Estimates for ideal, clean interfaces

compound; functional; remark; work of separation [J/m²]
CsCl-type SmRh(110)/cubic Si(110); estimated r²SCAN+rVV10; this method failed a lab check: work of separation; 2.82
Pm-3n Nb3Ge(111) on Fm-3m Au(111); estimated r²SCAN+rVV10; -; 3.35
C49 ZrSi2(021)/cubic HfC(100); estimated r²SCAN+rVV10; -; 2.16
loellingite FeAs2(101)/sulvanite-type Cu3TaTe4(100); estimated r²SCAN+rVV10; -; 1.01
hexagonal TaB2(10-12)/cubic CoSi(100); estimated r²SCAN+rVV10; -; 3.71
R-3c InF3(10-11) on Pnna GeAsSe(001); estimated r²SCAN+rVV10; -; 0.33
Ag(001)/Pd-terminated PdCoO2(0001) interface; estimated r²SCAN+rVV10; this method has passed no lab check, and failed one on pairs that react; 3.16
orthorhombic Nb2C(201)/rhombohedral Ni3Se2(10-11); estimated r²SCAN+rVV10; -; 2.81
Cr(110)/Li3PO4(010) interface; estimated r²SCAN+rVV10; this method failed a lab check: a work of adhesion's change between two substrates; 1.01
rhombohedral PdCoO2(01-15)/chalcopyrite AgAlTe2(101); estimated r²SCAN+rVV10; this method failed a lab check: work of separation; 1.53
fcc Al(110)/orthorhombic V3B4(001); estimated r²SCAN+rVV10; -; 3.89
hexagonal CaP(10-10)/cubic SrTiO3(100); estimated r²SCAN+rVV10; -; 1.56
P4/mcc TaTe4(100) on P4/mmm TiAl(101); estimated r²SCAN+rVV10; -; 1.25
Ca(111)/YTaO4(−111) interface; estimated r²SCAN+rVV10; this method failed a lab check: a work of adhesion's change between two substrates; 1.11
fluorite-type PtIn2(110)/monoclinic V2O5(001); estimated r²SCAN+rVV10; this method failed a lab check: work of separation; 1.1
Na(110)/β-silicon nitride-structured Si3N4(10−10) interface; estimated r²SCAN+rVV10; this method failed its lab check; 1.21
tetragonal AgIn5Se8(001)/tetragonal AlGaAs2(100) [zincblende (110)]; estimated r²SCAN+rVV10; -; 0.29
monoclinic AlNbO4(20-1)/rhombohedral Sr3P2O8(01-12); estimated r²SCAN+rVV10; -; 1.07
α-BiTaO4(010)/hexagonal ZnO(10-10); estimated r²SCAN+rVV10; -; 0.83
tetragonal CoPt(001)/B2 ErMg(100); estimated r²SCAN+rVV10; -; 4.4
tetragonal YB4(100)/monoclinic As2Te3(001); estimated r²SCAN+rVV10; this method failed a lab check: work of separation; 2.06
I222 Ag2BaSnSe4(001) on Cmcm Ta3N5(001); estimated r²SCAN+rVV10; -; 0.84
P42/mnm MnO2(110) on Fm-3m KCl(110); estimated r²SCAN+rVV10; -; 0.63
orthorhombic Pt3Ge2(100)/β-W(110); estimated r²SCAN+rVV10; -; 4.6